Estimates, from a fitted model

# ML-estimated static dielectric constant
Zr0.98Co0.02O2 is 23.7
Pb0.79Cd0.21F2 is 24.9
H6PtCl6O20 is 4.91
AgAl0.8Cr0.2O2 is 10.8
hexagonal ScBr3 (No. 176) is 7.1
CsGdO2 is 15.6
PbPt0.3Ti0.7O3 is 160
Ca5Nb4O15 is 39.7